Tb3CuSiSe7 (P63), Pr_Tb, defect formation energy minimized over growth conditions
functional: ML-r²SCAN with HSE06 band edges
remark: further charges may be stable
energy of defect formation with the Fermi level at the gap centre: -0.01 eV

GeAsTe glass (atomic ratio Ge:As:Te = 8:12:80)
functional: an ML model of a learned potential
ρ: 5.54 g/cm³